Machine-learning estimates, not calculations

* ErMg(110)/LaRh₂(110) interface: estimated r2SCAN+rVV10 work of separation (WoS) 3.18 J m⁻²
* RbLaO₂(0001)/Rb₂TeCl₆(111) interface: estimated r2SCAN+rVV10 work of separation (WoS) 0.34 J m⁻²
* Mo₃Te₄(011̄2)/PdCoO₂(0001) interface: estimated r2SCAN+rVV10 work of separation (WoS) 1.9 J m⁻²
* Be(0001)/Ti₅Se₄(110) interface: estimated r2SCAN+rVV10 work of separation (WoS) 1.22 J m⁻²
* NdPt₂(100)/CuTe(001) interface: estimated r2SCAN+rVV10 work of separation (WoS) 1.38 J m⁻²
* Bi₂Ti₄O₁₁(100)/LiBr(100) interface: estimated r2SCAN+rVV10 work of separation (WoS) 0.26 J m⁻²
* MgCu₂(110)/BAs(110) interface: estimated r2SCAN+rVV10 (remark: this method failed a lab check: work of separation) work of separation (WoS) 2.16 J m⁻²
* LaRu₂(110)/Mo(110) interface: estimated r2SCAN+rVV10 work of separation (WoS) 4.51 J m⁻²
* Pm-3n Mo3Si(100) on P63mc Ru7B3(10-10): estimated r2SCAN+rVV10 work of separation (WoS) 5.51 J m⁻²
* Nb(100)/PdGa(100) interface: estimated r2SCAN+rVV10 work of separation (WoS) 3.25 J m⁻²
* α-W(111)/InAs(111)A interface: estimated r2SCAN+rVV10 (remark: this method failed a lab check: work of separation) work of separation (WoS) 2.91 J m⁻²
* BP(100)/BAsO₄(100) interface: estimated r2SCAN+rVV10 work of separation (WoS) 2.47 J m⁻²
* YAlO₃(001)/Dy₂O₃(110) interface: estimated r2SCAN+rVV10 work of separation (WoS) 2 J m⁻²
* Zr(0001)/Cu₃Sn(100) interface: estimated r2SCAN+rVV10 work of separation (WoS) 3.26 J m⁻²
* Pt(001) on top of Ni₂B(101): estimated r2SCAN+rVV10 (remark: this method has passed no lab check, and failed one on pairs that react) interfacial cleavage energy 4.34 J m⁻²
* cubic La₂O₃(110)/BiScO₃(010) interface: estimated r2SCAN+rVV10 work of separation (WoS) 1.82 J m⁻²